At the ML-DD-RSH-CAM level, O on Se's site in BaAg2GeSe4 in I222 (remark: further charges may be stable) shows a (0/−1) thermodynamic transition level above the valence band edge of 0.9 eV. According to ML-r²SCAN+rVV10, In4PdSe2O in P2/m has a bulk modulus K of 65 GPa.